Estimated by a model fitted to DFT

Crystal  Functional  Remark  Work of separation W_sep [J/m2]
V2GaC (0001)/Nb3Te (111) interface  ML-r²SCAN+rVV10  -  4.14
Pnma Nb2C(201) on P63/mmc WB2(10-12)  ML-r²SCAN+rVV10  -  5.15
MgAg (110)/W5Si3 (100) interface  ML-r²SCAN+rVV10  -  2.09
tetragonal YSi2 (103)/SiS2 (110) interface  ML-r²SCAN+rVV10  this method failed a lab check: work of separation  0.25
I4/mcm Pt3Ge(211) on P4/mmm MnIr(101)  ML-r²SCAN+rVV10  -  3.86
Pnma GeSe(001) on P-3m1 Ag2BaS2(0001)  ML-r²SCAN+rVV10  -  0.45
LaZn5 (0001)/AlN (0001)A interface  ML-r²SCAN+rVV10  this method failed a lab check: work of separation  2.54
RhSi (110)/MgV2O6 (001) interface  ML-r²SCAN+rVV10  this method failed a lab check: work of separation  0.84